Compound	Space group	Case	Method	Remark	Result
lithium phosphate (100) [Pnma]/silicon(110) [Fd-3m], lattice match 2	-	-	ML-r2SCAN+rVV10 with HSE06 band edges	-	valence offset (film less substrate) -3.7 eV
amorphous B52Ba20Al17Ti11 oxide	-	-	ML-r2SCAN+rVV10	a learned potential made the glass	density 3.3 g/cm³
BiLaBa3S6	R-3c	-	ML-r2SCAN+rVV10	-	formation energy -2.1 eV per atom
Nb on c-BN(001)	-	-	ML-r2SCAN with HSE06 band edges	this method failed a lab check	electron barrier 3.2 eV
AuBe/hafnium silicate	-	-	ML-r2SCAN meta-GGA	a learned potential made the glass	unrelaxed work of separation 1.7 J/m²
junction between Si0.0625Ge0.9375 and ZnS0.375Te0.625 on a (001) GaAs substrate	-	-	ML-HSE06 + SOC	this method failed a lab check	hole barrier from the first layer into the second 0.7 eV
PdFeO3	Pnma	-	ML-r2SCAN meta-GGA	-	mean linear thermal expansion at 300 K 8 ppm/K
NaBa3Rb2Se2S	Cmcm	-	ML-r2SCAN meta-GGA	-	predicted band gap 0.0 eV
amorphous Ni72Ba17Hf11 oxide	-	-	ML-r2SCAN+rVV10	a learned potential made the glass	formation energy -2.1 eV/atom
amorphous Co58B27P15	-	-	ML-r2SCAN meta-GGA	a learned potential made the glass	formation energy -0.1 eV/atom
AlCdSbSe	I2_12_12_1	-	ML-r2SCAN meta-GGA	-	shear modulus 22 GPa
Y3Ni2Ge7	Cmmm	-	ML-r2SCAN meta-GGA	-	predicted band gap 0.0 eV
WTi4Ba3Se2N8	C222	-	ML-r2SCAN meta-GGA	without LO-TO splitting	highest zone-center phonon 947 cm⁻¹
crystalline Cr3Nb/alumina	-	-	ML-r2SCAN meta-GGA	a learned potential made the glass	unrelaxed work of separation 3.2 J/m²
NbO(AsO4)	P4/n	W on Nb's site	ML-r2SCAN with HSE06 band edges	further charges may be stable	transition level above valence band (0/-1) 3.9 eV
indium phosphide (110) [F-43m]/scandium chloride (0001) [R-3] stack	-	-	ML-r2SCAN+rVV10	this method failed a lab check	work of separation 0.2 J/m²